Formula & Space group & System & Theory & Remark & Result \\
\hline
Sr$_5$Zn$_4$Ga & #123 & - & ML-r²SCAN & - & interband ε2 (0.5 eV) 69 \\
Ca6Cd2Sb & Immm & - & ML-r²SCAN & - & rms Fermi velocity 3.30 ×10⁵ m/s \\
Ca$_4$Nb$_3$O$_{10}$ & #139 & - & ML-r²SCAN & - & elastic constant (C66) 56.4 GPa \\
CsNaLiAlO$_3$ & #9 & H at an interstitial site, in the growth limit that most favours this defect & ML-r2SCAN with HSE06 band edges & further charges may be stable & formation energy with Fermi level at valence band top (charge +1) -1.44 eV \\
LaMg$_3$Sn$_6$Pt$_4$S & #1 & - & ML-r²SCAN & - & elastic constant (C11) 136 GPa \\
Sr$_3$Zn$_4$Si$_2$Pt$_3$O$_{14}$ & #12 & - & ML-HSE & - & refractive index 1.97 \\
C$_{12}$H$_{28}$N$_{12}$O$_2$ & #2 & - & ML-r2SCAN+rVV10 & - & gap slope with pressure -79 meV/GPa \\
GaN(0001) with a ScPd$_2$Ga overlayer & - & - & ML-r2SCAN with HSE06 band edges & this method failed a lab check & hole barrier 2.17 eV \\
WAs & #187 & - & ML-r²SCAN & - & interband ε2 (1 eV) 13.0 \\
Y$_3$Th$_3$Tc$_2$Sb & #139 & - & ML-r²SCAN & - & reflectance (550 nm) 54.3 % \\
SrHfMgCu$_4$O$_8$ & #12 & - & ML-r²SCAN & - & log moment slope with log volume 0.13 \\
CdGeN$_2$ & #122 & - & ML-r²SCAN & - & vibrational free energy (1000 K) -216 meV/atom \\